Estimates, from a fitted model

# ML-estimated fundamental band gap [eV]; ML-estimated static dielectric constant; ML-estimated Debye temperature [kelvin]
Pr2CCl2 0.50 18.1 234
SbSBr0.5I0.5 [Pnma] 1.97 53 154
InH 2.02 16.4 192
LiO3TiS4 2.07 8.7 314
Cl3 H3 In1 N1 4.49 6.2 213
HfS1.7Se0.3 1.67 26.9 225
PdSeO 1.08 13.2 232
Ca3AsBr0.1N0.9 1.54 25.2 418
Cs2Mo2Pb0.8Zn0.2O8 3.52 11.3 200
Fe1 Na2 Pb3 Se12 W2 1.06 21.8 146
NaB5H2O9 5.54 5.1 476
Ga2FeCl8 [C2/m] 3.53 4.62 182
Rb1.56Ni0.7Ti7.3O16 2.56 24.1 528
Ge1 Rb4 Sb4 Se12 1.44 16.2 149
ZnIn2Te3.92S0.08 1.44 11.9 179
Ba3 Se4 1.75 14.5 181
Ga1 Li1 Se6 Si2 2.88 9.1 233
Al1 K1 Te2 2.66 9.6 172
Bi4 Gd1 P1 Se9 0.76 48.1 172
YCd9P7 0.94 21.7 262
O1 Se1 3.07 8.1 189
Cu2ZnSn0.8Ge0.2S4 1.58 10.6 316
Ag1 K2 Ta1 Te4 [Fddd] 1.53 8.8 114
Cd1 Ga2 S1 Se3 2.68 9.7 235
Br7 Tl4 [R-3m] 2.41 20.5 104
Cd0.05Hg0.95Te 0.16 21.0 139
Ag1 As1 Cd1 Se3 1.57 16.0 167
Mg4 Na1 S12 V3 1.52 9.6 312
KBiTe1.84S0.16 0.52 35.5 164
SnSb1.1Y0.9Te4 0.37 104 176
GeAsS 1.87 10.1 226
Ho1 K1 O2 [R-3m] 5.97 12.2 400